Output of a DFT surrogate for materials that may not exist (not first-principles results)

monoclinic GaV4MgLa2Ge2 (P2/m) by ML-r2SCAN meta-GGA => G 44 GPa
rhombohedral Pt3Ca2As (R-3m) by ML-r2SCAN meta-GGA => ΔE_f -1.0 eV atom⁻¹
tetragonal CuLaSrO2 (P4mm) by ML-r2SCAN meta-GGA => ΔE_f -2.3 eV atom⁻¹
triclinic Mo2V2NaK4H3O15 (P1) by ML-r2SCAN+rVV10 => G 15 GPa